Ba1 Ca1 O8 Y4 (Pmc2$_{1}$, #26) was studied in ML-PBE0 (remark: without LO-TO splitting), where its maximum zone-center phonon frequency (no LO-TO splitting) equals 621 1/cm.
Within ML-r²SCAN+U, Al1 Ca2 Nb1 O6 (P2$_{1}$, #4) (remark: without LO-TO splitting) is found to have a maximum zone-center phonon frequency (no LO-TO splitting) of 841 1/cm.
CuZn(110) on top of anatase-structured TiO$_{2}$(101) was studied in ML-r²SCAN+rVV10 (remark: this method failed a lab check), where its ideal work of separation equals 0.7 J m⁻².
Within ML-DFT-HSE06, Ag2 Nb1 O6 Sb1 (R-3, #148) is found to have an electronic dielectric constant of 5.0.